{"compound": "ScWC (110)", "space_group": "Imma, no. 74", "method": "ML-PBEsol", "γ_surf [J/m2]": 2.1}
{"compound": "Ti4GeN3", "space_group": "R-3m", "system": "(01-12) surface", "method": "ML-r2SCAN", "γ_surf [J/m2]": 1.6}
{"compound": "Zn₄Zr₃TiN₈ (0001)", "space_group": "P3m1, no. 156", "method": "ML-PBEsol", "γ_surf [J/m2]": 1.3}
{"compound": "Rh₄SiAs₃ (101)", "space_group": "Pm, no. 6", "method": "ML-r2SCAN", "γ_surf [J/m2]": 1.2}
{"compound": "W₃MnC₄ (100)", "space_group": "Pm3̄m, no. 221", "method": "ML-r2SCAN", "γ_surf [J/m2]": 1.4}
{"compound": "Be₄Sb₃Bi (100)", "space_group": "P2₁, no. 4", "method": "ML-r2SCAN+rVV10", "γ_surf [J/m2]": 0.6}
{"compound": "ScMgAl₄ (100)", "space_group": "F4̄3m, no. 216", "method": "ML-r2SCAN", "γ_surf [J/m2]": 1.2}
{"compound": "Tl₂BaThSe₄ (101̄)", "space_group": "P2/m, no. 10", "method": "ML-r2SCAN+rVV10", "γ_surf [J/m2]": 0.4}
{"compound": "CrTc (001)", "space_group": "P4/nmm, no. 129", "method": "ML-PBEsol", "γ_surf [J/m2]": 3.0}
{"compound": "ZnGeAsP (112̄1)", "space_group": "P321, no. 150", "method": "ML-r2SCAN+rVV10", "γ_surf [J/m2]": 0.9}
{"compound": "MgIr₂Ga₃ (311)", "space_group": "Cmcm, no. 63", "method": "ML-r2SCAN", "γ_surf [J/m2]": 1.3}
{"compound": "Y₃Er₉Mn₄Ge₁₆ (104)", "space_group": "P4/mmm, no. 123", "method": "ML-r2SCAN", "γ_surf [J/m2]": 1.2}